At the ML-r2SCAN meta-GGA level, Sr2Zr6O13 [P4/nbm] shows a plasma frequency of 1.27 eV.

According to ML-r2SCAN meta-GGA, La₁₄Mn₃Fe₈Si₂₈Pd₇ [Amm2] has a plasma frequency of 1.46 eV.

According to ML-r2SCAN meta-GGA, Sc2PtAuGa4 [P-3m1] has a plasma frequency of 3.65 eV.

According to ML-r2SCAN meta-GGA, La8SrGa2 [C2/m] has a plasma frequency of 2.11 eV.

At the ML-r2SCAN meta-GGA level, AlCrZn₄ [F4̄3m] shows a plasma frequency of 3.83 eV.

At the ML-r2SCAN+rVV10 level, Ba₂CuAs₃ [Fmmm] shows a plasma frequency of 2.35 eV.

According to ML-r2SCAN meta-GGA, MgIn12Bi3 [P4/mmm] has a plasma frequency of 6.05 eV.

At the ML-r2SCAN meta-GGA level, Ba₂Np₅Zn [Pbam] shows a plasma frequency of 1.70 eV.

According to ML-r2SCAN meta-GGA, La₂Mg₃In₃Au₂ [Pmmn] has a plasma frequency of 3.03 eV.

According to ML-r2SCAN meta-GGA, Pd₃CuZn₄ [P4/mmm] has a plasma frequency of 7.08 eV.

According to ML-r2SCAN meta-GGA, Pd₃Ba₂Se₂ [R3̄m] has a plasma frequency of 1.68 eV.

At the ML-r2SCAN meta-GGA level, Ni₆TeSe₂ [I4mm] shows a plasma frequency of 3.28 eV.

At the ML-r2SCAN meta-GGA level, NiRhAl6 [Amm2] shows a plasma frequency of 4.63 eV.

According to ML-r2SCAN meta-GGA, CaLaCuAg [F-43m] has a plasma frequency of 4.56 eV.

At the ML-r2SCAN meta-GGA level, LaMgPt₂Ga₂ [P3̄m1] shows a plasma frequency of 5.14 eV.

According to ML-r2SCAN meta-GGA, Ca₄Pd₇Au₆ [Im3̄m] has a plasma frequency of 3.91 eV.

According to ML-r2SCAN meta-GGA, In15TcO24 [C2] has a plasma frequency of 0.76 eV.

According to ML-r2SCAN meta-GGA, NbAl₁₂ [Im3̄] has a plasma frequency of 4.25 eV.

At the ML-r2SCAN meta-GGA level, Y5Mg12Fe2Ge8Au3 [P-62m] shows a plasma frequency of 1.80 eV.

According to ML-r2SCAN meta-GGA, PHf [P6̄m2] has a plasma frequency of 3.18 eV.

According to ML-r2SCAN meta-GGA, La₅Zn₆CuNi₂Au₃ [R3̄m] has a plasma frequency of 3.34 eV.

At the ML-r2SCAN+rVV10 level, CsEuSc₈Se₁₂ [R3̄m] shows a plasma frequency of 1.22 eV.

According to ML-r2SCAN meta-GGA, Sr₂Cu₃Zn [Fmmm] has a plasma frequency of 5.02 eV.

At the ML-r2SCAN meta-GGA level, BaAgIn₂Sn [Imm2] shows a plasma frequency of 3.91 eV.